Machine-learning estimates, not calculations

{"compound": "SnO2", "space_group": "P42/mnm", "system": "Pd migration by the interstitial mechanism, rutile, charge +4", "method": "ML-r2SCAN meta-GGA", "migration barrier [eV]": 1.64}
{"compound": "rhombohedral alumina (Al₂O₃)", "space_group": "R-3c", "system": "Co hopping between interstitial positions, corundum, +2 charge state", "method": "ML-estimated r2SCAN meta-GGA", "migration barrier [eV]": 3.22}
{"compound": "Si", "space_group": "Fd-3m", "system": "Co migration by the vacancy mechanism, diamond-cubic, on Si's site, paired with a vacancy of Si, charge 0", "method": "ML-HSE06 hybrid DFT", "migration barrier [eV]": 1.19}
{"compound": "cubic scandium oxide (Sc₂O₃)", "space_group": "Ia-3", "system": "Sn hopping between interstitial positions, bixbyite, +4 charge state", "method": "ML-r2SCAN meta-GGA", "migration barrier [eV]": 2.15}
{"compound": "tetragonal zirconia (ZrO₂)", "space_group": "P4₂/nmc", "system": "Mn–vacancy pair moving on the Zr sublattice, tetragonal, -3 charge state", "method": "estimated r2SCAN meta-GGA", "migration barrier [eV]": 3}
{"compound": "hexagonal silicon carbide (SiC)", "space_group": "P6₃mc", "system": "Co hopping between interstitial positions, 4H, neutral", "method": "estimated HSE06 hybrid DFT", "migration barrier [eV]": 1.34}
{"compound": "CdTe", "space_group": "F-43m", "system": "S migration by the interstitial mechanism, zinc-blende, charge 0", "method": "ML-estimated r2SCAN meta-GGA", "migration barrier [eV]": 0.56}
{"compound": "CaF2", "space_group": "Fm-3m", "system": "Sn migration by the interstitial mechanism, fluorite-type, charge 0", "method": "ML-estimated HSE06 hybrid DFT", "migration barrier [eV]": 0.77}
{"compound": "cubic aluminum (Al)", "space_group": "Fm-3m", "system": "Li–vacancy pair moving on the Al sublattice, fcc", "method": "ML-estimated r2SCAN meta-GGA", "migration barrier [eV]": 0.93}
{"compound": "rhombohedral lanthanum aluminate (LaAlO₃)", "space_group": "R-3c", "system": "W hopping between interstitial positions, rhombohedral, +6 charge state", "method": "ML-estimated r2SCAN meta-GGA", "migration barrier [eV]": 3.33}
{"compound": "cubic ordered Si₀.₅Ge₀.₅", "space_group": "F-43m", "system": "Cr hopping between interstitial positions, ordered zinc-blende, neutral", "method": "ML-r2SCAN meta-GGA", "migration barrier [eV]": 0.78}
{"compound": "C", "space_group": "Fd-3m", "system": "Ag migration by the interstitial mechanism, diamond-cubic, charge 0", "method": "ML-r2SCAN meta-GGA", "migration barrier [eV]": 0.7}
{"compound": "cubic gold (Au)", "space_group": "Fm-3m", "system": "Mo–vacancy pair moving on the Au sublattice, fcc", "method": "surrogate r2SCAN meta-GGA", "migration barrier [eV]": 1.14}
{"compound": "hexagonal tungsten diselenide (WSe₂)", "space_group": "P6₃/mmc", "system": "Ti hopping between interstitial positions, bulk 2H, neutral", "method": "ML-predicted HSE06 hybrid DFT", "migration barrier [eV]": 1.54}
{"compound": "hexagonal ruthenium (Ru)", "space_group": "P6₃/mmc", "system": "As–vacancy pair moving on the Ru sublattice, hcp", "method": "surrogate r2SCAN meta-GGA", "migration barrier [eV]": 1.95}
{"compound": "InP", "space_group": "F-43m", "system": "Al migration by the vacancy mechanism, zinc-blende, on In's site, paired with a vacancy of In, charge -3", "method": "ML-estimated HSE06 hybrid DFT", "migration barrier [eV]": 2.27}
{"compound": "cubic germanium (Ge)", "space_group": "Fd-3m", "system": "Mn hopping between interstitial positions, diamond-cubic, +1 charge state", "method": "ML-estimated HSE06 hybrid DFT", "migration barrier [eV]": 0.37}
{"compound": "cubic yttrium oxide (Y₂O₃)", "space_group": "Ia-3", "system": "W–vacancy pair moving on the Y sublattice, bixbyite, neutral", "method": "ML-estimated r2SCAN meta-GGA", "migration barrier [eV]": 3.31}
{"compound": "Cu2O", "space_group": "Pn-3m", "system": "Fe migration by the interstitial mechanism, cuprite, charge +1", "method": "ML-estimated r2SCAN meta-GGA", "migration barrier [eV]": 0.51}
{"compound": "hexagonal zinc oxide (ZnO)", "space_group": "P6₃mc", "system": "Ni hopping between interstitial positions, wurtzite, +3 charge state", "method": "estimated r2SCAN meta-GGA", "migration barrier [eV]": 0.96}
{"compound": "cubic boron arsenide (BAs)", "space_group": "F-43m", "system": "Sr–vacancy pair moving on the B sublattice, zinc-blende, +2 charge state", "method": "ML-r2SCAN meta-GGA", "migration barrier [eV]": 3.77}
{"compound": "cubic gallium arsenide (GaAs)", "space_group": "F-43m", "system": "F–vacancy pair moving on the As sublattice, zinc-blende, +3 charge state", "method": "ML-HSE06 hybrid DFT", "migration barrier [eV]": 2.26}
{"compound": "hexagonal beryllium oxide (BeO)", "space_group": "P6₃mc", "system": "Te hopping between interstitial positions, wurtzite, -2 charge state", "method": "surrogate HSE06 hybrid DFT", "migration barrier [eV]": 2.12}
{"compound": "tetragonal ordered In₀.₅Ga₀.₅As", "space_group": "P-4m2", "system": "Pd hopping between interstitial positions, ordered zinc-blende, +1 charge state", "method": "ML-predicted HSE06 hybrid DFT", "migration barrier [eV]": 0.29}